compound & space group & system & functional & remark & result \\
\hline
single-layer Bi$_2$Se$_3$ on a HfSiS electrode & - & - & ML-r²SCAN+rVV10 & - & unrelaxed W$_{sep}$ 0.30 J/m² \\
NaCdIn$_2$RhF$_{13}$ & C2/m, no. 12 & - & ML-r2SCAN meta-GGA & without LO-TO splitting & ω$_{max}$(Γ) 614 cm^-1 \\
SnSiO$_3$ & R$\bar{3}$, no. 148 & - & ML-HSE06 hybrid DFT & without LO-TO splitting & ω$_{max}$(Γ) 867 cm^-1 \\
Tl₂RbInF₆ & P1 & - & ML-r2SCAN meta-GGA & - & electron band mass 0.96 m0 \\
single-layer MoSi$_2$N$_4$ on a Co(10$\bar{1}$0) electrode & - & - & ML-r²SCAN+rVV10 with HSE06 band edges & this method failed a lab check & electron Schottky barrier 0.05 eV \\
Zn2HgAlS4 & I-42m & - & ML-r²SCAN+rVV10 & - & G-modulus 23.3 GPa \\
In$_{0.375}$Al$_{0.625}$As$_{0.4375}$Sb$_{0.5625}$–InGaSb (In content 50%) heterointerface on In$_{0.25}$Al$_{0.75}$Sb(001) & - & - & ML-HSE06 + spin-orbit coupling & this method failed a lab check & valence band offset ΔE$_v$ (positive if lower in In$_{0.5}$Ga$_{0.5}$Sb) -0.41 eV \\
GdV$_6$Ge$_6$ & P6/mmm, no. 191 & (10$\bar{1}$1) surface plane & ML-r2SCAN meta-GGA & - & electron work function 4.25 eV \\